AgZn on top of InGaP2 (110)
functional: ML-r2SCAN with HSE06 band edges
remark: this method failed a lab check
electron barrier height: 1.01 eV

Nb5Si3 on top of Ga2AsP (001)
functional: ML-r2SCAN with HSE06 band edges
remark: this method failed a lab check
electron barrier height: 0.99 eV

Hf2Pd on top of GaN (0001)
functional: ML-r2SCAN with HSE06 band edges
remark: this method failed a lab check
electron barrier height: 0.94 eV

MnCoSi on top of AlAs (001)
functional: ML-r2SCAN with HSE06 band edges
remark: this method failed a lab check
electron barrier height: 0.90 eV

TaIr on top of α-Ga2O3 (0001)
functional: ML-r2SCAN with HSE06 band edges
remark: this method failed a lab check
electron barrier height: 0.50 eV

V2AlC on top of O-terminated diamond (001)
functional: ML-r2SCAN with HSE06 band edges
remark: this method failed a lab check
electron barrier height: 3.39 eV

NbSi2 on GaN(000-1)
functional: ML-r2SCAN with HSE06 band edges
remark: this method failed a lab check
electron barrier height: 0.15 eV

AuGa on top of AlGaSb2 (001)
functional: ML-r2SCAN with HSE06 band edges
remark: this method failed a lab check
electron barrier height: 0.55 eV

PdSn4 on top of Ge (110)
functional: ML-r2SCAN with HSE06 band edges
remark: this method failed a lab check
electron barrier height: 0.69 eV

HfPd3 on top of AlGaAs2 (001)
functional: ML-r2SCAN with HSE06 band edges
remark: this method failed a lab check
electron barrier height: 0.96 eV

Pt3Zn on top of SiGe (001)
functional: ML-r2SCAN with HSE06 band edges
remark: this method failed a lab check
electron barrier height: 0.82 eV

PtSn2 on top of ZnS (001)
functional: ML-r2SCAN with HSE06 band edges
remark: this method failed a lab check
electron barrier height: 1.60 eV

ErSi on top of AlGaN2 (0001)
functional: ML-r2SCAN with HSE06 band edges
remark: this method failed a lab check; 4f levels left out
electron barrier height: 0.86 eV

Os on BP(001)
functional: ML-r2SCAN with HSE06 band edges
remark: this method failed a lab check
electron barrier height: 1.18 eV

Ti2Ga3 on top of GaN (000-1)
functional: ML-r2SCAN with HSE06 band edges
remark: this method failed a lab check
electron barrier height: 0.78 eV

PdTe2 on top of β-Ga2O3 (-201)
functional: ML-r2SCAN with HSE06 band edges
remark: this method failed a lab check
electron barrier height: 1.21 eV

Ta2B on α-Ga2O3(0001)
functional: ML-r2SCAN with HSE06 band edges
remark: this method failed a lab check
electron barrier height: 0.13 eV

ZrNi2Ga on top of 3C-SiC (110)
functional: ML-r2SCAN with HSE06 band edges
remark: this method failed a lab check
electron barrier height: 0.63 eV

GdB6 on top of GaN (0001)
functional: ML-r2SCAN with HSE06 band edges
remark: this method failed a lab check; 4f levels left out
electron barrier height: 0.35 eV

ErZn12 on Si(001)
functional: ML-r2SCAN with HSE06 band edges
remark: this method failed a lab check; 4f levels left out
electron barrier height: 0.34 eV

Zr3In on Ge(111)
functional: ML-r2SCAN with HSE06 band edges
remark: this method failed a lab check
electron barrier height: 0.46 eV

TiAl2 on H-terminated diamond(111)
functional: ML-r2SCAN with HSE06 band edges
remark: this method failed a lab check
electron barrier height: 4.83 eV

TaPt3 on CdTe(001)
functional: ML-r2SCAN with HSE06 band edges
remark: this method failed a lab check
electron barrier height: 0.58 eV

Ni3Sn4 on ZnTe(110)
functional: ML-r2SCAN with HSE06 band edges
remark: this method failed a lab check
electron barrier height: 1.22 eV